Within ML-r2SCAN+rVV10 with HSE06 band edges, the Cu3Au (111)/YOF (0001) (rhombohedral oxyfluoride type) interface is found to have an electron injection barrier of 3.47 eV.
Within ML-r2SCAN+rVV10 with HSE06 band edges, the Au (001)/MoO3 (100) (molybdite type) interface is found to have an electron injection barrier of 0.41 eV.
Within ML-r2SCAN+rVV10 with HSE06 band edges, Fe(110) on BaWO4(001) (scheelite structure) is found to have an electron injection barrier of 1.76 eV.
CuPd(110) on KBr(001) (rock salt structure) was studied in ML-r2SCAN+rVV10 with HSE06 band edges, where its electron injection barrier equals 2.36 eV.
Within ML-r2SCAN+rVV10 with HSE06 band edges, the Au (001)/AlF3 (11−20) (rhombohedral trifluoride type) interface is found to have an electron injection barrier of 1.99 eV.
the Al3Sc (111)/MgF2 (110) (rutile type) interface was studied in ML-r2SCAN+rVV10 with HSE06 band edges, where its electron injection barrier equals 2.39 eV.
the Ce (111)/Ga2O3 (100) (β-gallia structure) interface was studied in ML-r2SCAN+rVV10 with HSE06 band edges, where its electron injection barrier equals 0.01 eV.
Within ML-r2SCAN+rVV10 with HSE06 band edges, In(101) on YAlO3(010) (orthorhombic perovskite structure) is found to have an electron injection barrier of 3.52 eV.
Within ML-r2SCAN+rVV10 with HSE06 band edges, the Ag (111)/LaOCl (001) (matlockite type) interface is found to have an electron injection barrier of 1.64 eV.
the Ta (110)/Y2Si2O7 (110) (thortveitite type) interface was studied in ML-r2SCAN+rVV10 with HSE06 band edges, where its electron injection barrier equals 1.84 eV.
Within ML-r2SCAN+rVV10 with HSE06 band edges, the Sc (0001)/NaTaO3 (010) (orthorhombic perovskite type) interface is found to have an electron injection barrier of 0.01 eV.
the Bi (0001)/NaF (110) (rock salt type) interface was studied in ML-r2SCAN+rVV10 with HSE06 band edges, where its electron injection barrier equals 4.17 eV.
Within ML-r2SCAN+rVV10 with HSE06 band edges, the Al3Sc (111)/MgTiO3 (0001) (ilmenite type) interface is found to have an electron injection barrier of 0.88 eV.
Within ML-r2SCAN+rVV10 with HSE06 band edges, Rh(111) on MgCO3(10−14) (calcite structure) is found to have an electron injection barrier of 3.00 eV.
the Au (001)/WO3 (010) (monoclinic tungsten trioxide type) interface was studied in ML-r2SCAN+rVV10 with HSE06 band edges, where its electron injection barrier equals 0.17 eV.
Within ML-r2SCAN+rVV10 with HSE06 band edges, the Ca (111)/GaN (10−10) (wurtzite type) interface is found to have an electron injection barrier of 1.13 eV.
Within ML-r2SCAN+rVV10 with HSE06 band edges, the Nb (110)/Mg2SiO4 (100) (olivine type) interface is found to have an electron injection barrier of 2.41 eV.
the CuZn (110)/Y2Si2O7 (111) (thortveitite type) interface was studied in ML-r2SCAN+rVV10 with HSE06 band edges, where its electron injection barrier equals 2.58 eV.
the Pb (111)/SrMoO4 (112) (scheelite type) interface was studied in ML-r2SCAN+rVV10 with HSE06 band edges, where its electron injection barrier equals 0.96 eV.
the Co (0001)/LaGaO3 (120) (orthorhombic perovskite type) interface was studied in ML-r2SCAN+rVV10 with HSE06 band edges, where its electron injection barrier equals 2.36 eV.
Within ML-r2SCAN+rVV10 with HSE06 band edges, the Ag (111)/YTaO4 (−111) (M′-fergusonite type) interface is found to have an electron injection barrier of 1.72 eV.
the CuPd (110)/BaF2 (110) (fluorite type) interface was studied in ML-r2SCAN+rVV10 with HSE06 band edges, where its electron injection barrier equals 4.18 eV.
Within ML-r2SCAN+rVV10 with HSE06 band edges, the Ir (001)/YPO4 (100) (zircon type) interface is found to have an electron injection barrier of 4.26 eV.
Within ML-r2SCAN+rVV10 with HSE06 band edges, the Co (0001)/KTaO3 (110) (cubic perovskite type) interface is found to have an electron injection barrier of -0.26 eV.
Within ML-r2SCAN+rVV10 with HSE06 band edges, the Cu (001)/YOF (0001) (rhombohedral oxyfluoride type) interface is found to have an electron injection barrier of 3.02 eV.
the Os (0001)/Si2N2O (010) (sinoite type) interface was studied in ML-r2SCAN+rVV10 with HSE06 band edges, where its electron injection barrier equals 4.31 eV.
Tl(0001) on PbO(001) (litharge structure) was studied in ML-r2SCAN+rVV10 with HSE06 band edges, where its electron injection barrier equals 0.63 eV.
Within ML-r2SCAN+rVV10 with HSE06 band edges, the Pd (001)/AlN (10−10) (wurtzite type) interface is found to have an electron injection barrier of 3.61 eV.
the Al (001)/CaTiO3 (100) (orthorhombic perovskite type) interface was studied in ML-r2SCAN+rVV10 with HSE06 band edges, where its electron injection barrier equals 0.01 eV.
CuAu(101) on NaTaO3(001) (orthorhombic perovskite structure) was studied in ML-r2SCAN+rVV10 with HSE06 band edges, where its electron injection barrier equals 0.45 eV.
Within ML-r2SCAN+rVV10 with HSE06 band edges, the Cu (001)/LaOCl (001) (matlockite type) interface is found to have an electron injection barrier of 1.57 eV.
Rh(001) on PbF2(110) (fluorite structure) was studied in ML-r2SCAN+rVV10 with HSE06 band edges, where its electron injection barrier equals 2.70 eV.